# Learned estimates of DFT results for materials that may not exist (not calculations)

amorphous SnO2–WO3–SiO2–Ga2O3 (62.5 mol% SnO2, 18.8 mol% WO3, 14.6 mol% SiO2, 4.2 mol% Ga2O3) was studied in ML-DFT (r2SCAN) (remark: a learned potential made the glass), where its static dielectric constant equals 12.0. Within ML-r²SCAN with HSE06's shift, amorphous B0.7Mg0.22Si0.08O1.09N0.22 (remark: a learned potential made the glass; this method failed a lab check) is found to have a predicted Tauc gap of 5.87 eV.